Machine-learning estimates, not calculations

Calculations on CeO2(110) [Fm-3m] covered by Fe2B(101) [I4/mcm] with ML-predicted r2SCAN+rVV10 (remark: this method failed a lab check: work of separation) yield a separation work of 1.74 J/m2.

With ML-predicted r2SCAN+rVV10, we obtain for ZnSnF6(01-12) [R-3] covered by Pt3Si(11-1) [C2/m] (remark: this method failed a lab check: work of separation) a separation work of 0.55 J/m2.

Calculations on Fm-3m PbTe(111) on P-3m1 BaMg2As2(0001) with ML-predicted r2SCAN+rVV10 yield a separation work of 0.73 J/m2.

With ML-predicted r2SCAN+rVV10, we obtain for ZrO2(001) [P42/nmc] covered by Al(110) [Fm-3m] (remark: this method failed a lab check: work of separation) a separation work of 1.12 J/m2.